{"formula": "Cs6Cr3Fe9Ir10O39", "sg": "P21/c", "xc": "ML-HSE06", "predicted VBM–CBM gap [eV]": 1.76}